Estimates for ideal, clean interfaces

According to ML-estimated r²SCAN+rVV10, perovskite LaLuO3(001) covered by C15 PrMg2(110) (remark: this method failed a lab check: work of separation) has a separation work of 1.75 J m⁻².
According to ML-estimated r²SCAN+rVV10, fcc Pb(110) covered by L12 ThRh3(100) has a separation work of 3.21 J m⁻².
According to ML-estimated r²SCAN+rVV10, L-Mg2NF(101) covered by tetragonal Zr3Te(101) (remark: this method failed a lab check: work of separation) has a separation work of 1.39 J m⁻².
At the ML-estimated r²SCAN+rVV10 level, P63mc CdBr2(0001) on P-3m1 MgBe2N2(0001) shows a separation work of 0.23 J m⁻².
According to ML-estimated r²SCAN+rVV10, hexagonal ZnS(0001)A covered by hexagonal Cd(0001) (remark: this method failed a lab check: work of separation) has a separation work of 0.65 J m⁻².
According to ML-estimated r²SCAN+rVV10, hexagonal InGaO3(0001) covered by fcc Au(110) (remark: this method failed a lab check: work of separation) has a separation work of 0.99 J m⁻².
According to ML-estimated r²SCAN+rVV10, cubic Ge(100) covered by hexagonal NbN(10-12) (remark: this method failed a lab check: work of separation) has a separation work of 2.68 J m⁻².
According to ML-estimated r²SCAN+rVV10, tetragonal TeO2(110) covered by antifluorite Rh2P(111) (remark: this method failed a lab check: work of separation) has a separation work of 0.94 J m⁻².
At the ML-estimated r²SCAN+rVV10 level, tetragonal FePd(101) covered by C15 ScNi2(111) shows a separation work of 3.83 J m⁻².
At the ML-estimated r²SCAN+rVV10 level, chalcopyrite MgGeP2(001) covered by tetragonal TiAlN2(001) [rock salt (100)] (remark: this method failed a lab check: work of separation) shows a separation work of 1.77 J m⁻².
At the ML-estimated r²SCAN+rVV10 level, cubic PbSe(100) covered by cubic HoTl(110) (remark: this method failed a lab check: work of separation) shows a separation work of 1.19 J m⁻².
At the ML-estimated r²SCAN+rVV10 level, Sb(0001)/MoB(112) (remark: this method has passed no lab check, and failed one on pairs that react) shows an ideal work of separation (W_sep) of 1.25 J m⁻².
At the ML-estimated r²SCAN+rVV10 level, tetragonal Cu2ZnGeSe4(001) covered by tetragonal Cu2ZnSnSe4(001) shows a separation work of 0.98 J m⁻².
At the ML-estimated r²SCAN+rVV10 level, wurtz-stannite AgCd2GaS4(100) covered by cubic MgAg(110) (remark: this method failed a lab check: work of separation) shows a separation work of 1.17 J m⁻².
According to ML-estimated r²SCAN+rVV10, cubic SrMg(111) covered by cubic Mo3Ge(100) has a separation work of 2.33 J m⁻².
At the ML-estimated r²SCAN+rVV10 level, R-3c Al2O3(11-23) on Pna21 CdP2(100) shows a separation work of 0.8 J m⁻².
At the ML-estimated r²SCAN+rVV10 level, trigonal HfS2(0001) covered by rhombohedral BaSnF6(11-20) shows a separation work of 0.23 J m⁻².
At the ML-estimated r²SCAN+rVV10 level, monoclinic TaS3(10-2) covered by tetragonal Zr2Si(001) shows a separation work of 3.07 J m⁻².
At the ML-estimated r²SCAN+rVV10 level, β-TeO3(01-12) covered by trigonal Ta2C(0001) (remark: this method failed a lab check: work of separation) shows a separation work of 8.42 J m⁻².
According to ML-estimated r²SCAN+rVV10, Pm-3m LaSn3(110) on Pnma NiGe(001) has a separation work of 1.79 J m⁻².
According to ML-estimated r²SCAN+rVV10, monoclinic HfSe3(001) covered by cubic GaAs(100) has a separation work of 0.44 J m⁻².
According to ML-estimated r²SCAN+rVV10, trigonal MgI2(01-11) covered by B2 TbMg(100) (remark: this method failed a lab check: work of separation) has a separation work of 1.05 J m⁻².
At the ML-estimated r²SCAN+rVV10 level, P-3m1 PtTe2(0001) on I4/mmm Ba2HfS4(110) (remark: this method failed a lab check: work of separation) shows a separation work of 0.31 J m⁻².
At the ML-estimated r²SCAN+rVV10 level, Fm-3m Co2MnSn(111) on P-3m1 PdTe2(0001) shows a separation work of 2.59 J m⁻².